Output of a DFT surrogate for real and hypothetical materials (not calculations)

HfPaNb$_{18}$Zn$_{3}$Si$_{3}$ (Cm) | ML-r²SCAN | electrical resistivity times electron MFP: 17.2 ×10⁻¹⁶ Ω m²
Ti4MoNi3 (Pmmm) | ML-r²SCAN | electrical resistivity times electron MFP: 11.6 ×10⁻¹⁶ Ω m²
intermetallic ZrIn$_{15}$Zn$_{4}$ (P4/mmm) | ML-r²SCAN | electrical resistivity times electron MFP: 14.7 ×10⁻¹⁶ Ω m²
intermetallic CuMg$_{6}$Au$_{5}$ (Immm) | ML-r²SCAN | electrical resistivity times electron MFP: 10.0 ×10⁻¹⁶ Ω m²
intermetallic Cu$_{5}$ZnAl$_{2}$ (I4$_{1}$/amd) | ML-r²SCAN | electrical resistivity times electron MFP: 8.4 ×10⁻¹⁶ Ω m²
Hf$_{8}$Sb$_{3}$As$_{3}$ (Cmc2$_{1}$) | ML-r²SCAN | electrical resistivity times electron MFP: 34.1 ×10⁻¹⁶ Ω m²
calcium iridium copper nitride Ca$_{2}$IrCuN (P4/mmm) | ML-r²SCAN | electrical resistivity times electron MFP: 15.5 ×10⁻¹⁶ Ω m²
Si$_{5}$InGe (P4/mmm) | ML-r²SCAN | electrical resistivity times electron MFP: 22.9 ×10⁻¹⁶ Ω m²
intermetallic Zr$_{2}$PdPt (Pmn2$_{1}$) | ML-r²SCAN | electrical resistivity times electron MFP: 19.3 ×10⁻¹⁶ Ω m²
intermetallic Sc$_{6}$In$_{5}$SnPt (P4/m) | ML-r²SCAN | electrical resistivity times electron MFP: 20.5 ×10⁻¹⁶ Ω m²
VFe2Hf6 (C2/m) | ML-r²SCAN | electrical resistivity times electron MFP: 20.4 ×10⁻¹⁶ Ω m²
intermetallic Sc$_{4}$HfPt$_{5}$ (P4/mmm) | ML-r²SCAN | electrical resistivity times electron MFP: 8.4 ×10⁻¹⁶ Ω m²